# Predictions of a model fitted to DFT for real and hypothetical materials (not simulated directly)

Na2Hg2CdBe3Al2Te10 in C2, (051) surface by ML-r2SCAN+rVV10 -> surface energy 0.42 J/m²
a-Ti–Bi–Ta–Al–O (15.8 at.% Ti, 8.9 at.% Bi, 6.2 at.% Ta, 3.4 at.% Al and 65.6 at.% O) by ML-r2SCAN+rVV10 (remark: a learned potential made the glass) -> formation energy -2.81 eV/atom
a-SiSbSe (atomic ratio Si:Sb:Se = 13:15:72) by an ML model of a learned potential -> density 4.19 g/cm³
GeBr2 in R-3m by ML-DFT (r2SCAN) -> bulk modulus 12.6 GPa
tetragonal Ca2ScPd2 in P4/mbm by ML-r2SCAN, quasi-harmonic to first order -> mean linear thermal expansion at 300 K by r2SCAN 14.8 10⁻⁶/K
triclinic Mg4GaBi2 in P1 by ML-DFT (r2SCAN) -> plasma frequency 2.12 eV
triclinic Rb9Re3Te5S10 in P-1 by ML-r2SCAN0 -> static dielectric constant 6.8
Zn2HfO4 in Pbam, Zn vacancy, in the growth that favours it most by ML-r2SCAN with HSE06 band edges (remark: further charges may be stable) -> formation energy with Fermi level in mid gap 1.35 eV